Estimates, from a fitted model

# ML-estimated maximum zone-centre phonon frequency [wavenumbers]; ML-estimated formation enthalpy [eV per atom]
Sb2P3HO8 1900 -1.82
Li2Ca3GaO8 800 -2.31
Ba3O 190 -1.36
Al0.08Ga0.92As 350 -0.43
NdNi3C 590 -0.37
BaSm2NiPb2O9 650 -2.29
CsLi2Sb 350 -0.64
Li8GaCu2H8C12 2800 -0.11
Na2Cu(WO4)2 950 -2.06
Li4WI2O12 860 -1.45
SrEr2Si3O10 1100 -3.52
Ba2Ge2Pt 240 -0.81
Na2PdN2 850 -0.15
KCl0.99I0.01 150 -2.27
HfSnTe4 200 -0.60
Li3(KO2)2 740 -1.55
InP0.39Sb0.61 310 -0.21
RbSeZrN 610 -1.51
GaNi4S8 420 -0.51
NaMnI3 190 -1.04
GdZn2Ge2 240 -0.48
Sr2Fe0.2Ni0.8Te0.91O6 (C2/m) 750 -2.29
TiCuO2 730 -2.27
KRb2Ce0.03In0.97F6 500 -3.00